Values estimated by a neural network for materials that may not exist:

[ML-DFT-r2SCAN] Sr2H3Cl (No. 164): hole mass (along c) = 2.74 m_e
[ML-r2SCAN+rVV10] SnMgTeS (No. 25): hole mass (along c) = 0.76 m_e
[ML-r2SCAN+U] CuMnZrNa2F11 (No. 2): hole mass (along c) = 4.7 m_e
[ML-r2SCAN+U] CaWSe4 (I41md): hole mass (along c) = 1.39 m_e
[ML-DFT-r2SCAN] Au2AgCs2O4 (No. 72): hole mass (along c) = 3.5 m_e
[ML-r2SCAN+U] ordered GdMg0.5Zn0.5TiFeO6 (No. 143): hole mass (along c) = 8.7 m_e
[ML-r2SCAN+rVV10] Cs6Mg4Te3Pb2S6 (No. 15): hole mass (along c) = 4.5 m_e
[ML-DFT-r2SCAN] CaAsC2O6 (No. 148): hole mass (along c) = 10.2 m_e
[ML-r2SCAN+rVV10] CaScInBr6 (P-31c): hole mass (along c) = 0.53 m_e
[ML-r2SCAN+rVV10] CsScCdS3 (Cmcm): hole mass (along c) = 1.83 m_e
[ML-DFT-r2SCAN] CsMgCd3As3 (Pmm2): hole mass (along c) = 1.19 m_e
[ML-DFT-r2SCAN] WNbKO6 (No. 5): hole mass (along c) = 4.9 m_e
[ML-r2SCAN+rVV10] ZrIn2I6 (No. 164): hole mass (along c) = 1.05 m_e
[ML-r2SCAN+rVV10] Rb2K6Cs3FrBr18 (No. 7): hole mass (along c) = 6.0 m_e
[ML-r2SCAN+rVV10] ScCsSeS (No. 160): hole mass (along c) = 4.4 m_e
[ML-DFT-r2SCAN] AuPtNaO6 (No. 149): hole mass (along c) = 11.6 m_e